Output of a DFT surrogate (not simulated directly).

amorphous aluminum-boron (75 at.% Al and 25 at.% B) by ML-DFT (r2SCAN) (remark: a learned potential made the glass) → density ρ 3.36 g/cc
amorphous Al37Zr34Si29 oxynitride with 50% N by ML-r²SCAN+rVV10 (remark: a learned potential made the glass) → density ρ 4.03 g/cc
non-crystalline iron-silicon-phosphorus (60 at.% Fe, 10 at.% Si and 30 at.% P) by ML-DFT (r2SCAN) (remark: a learned potential made the glass) → density ρ 6.40 g/cc
non-crystalline Si0.56Se0.27Sn0.17 by ML-r²SCAN+rVV10 (remark: a learned potential made the glass) → density ρ 3.97 g/cc
non-crystalline Mg0.53Al0.26Zn0.21O1.13 by ML-r²SCAN+rVV10 (remark: a learned potential made the glass) → density ρ 3.49 g/cc
non-crystalline P0.55S0.33Ge0.12 by ML-r²SCAN+rVV10 (remark: a learned potential made the glass) → density ρ 2.65 g/cc
non-crystalline S0.42Ge0.35Te0.23 by ML-r²SCAN+rVV10 (remark: a learned potential made the glass) → density ρ 3.87 g/cc
non-crystalline Ta0.58Mg0.33B0.09O1.92 by ML-r²SCAN+rVV10 (remark: a learned potential made the glass) → density ρ 6.51 g/cc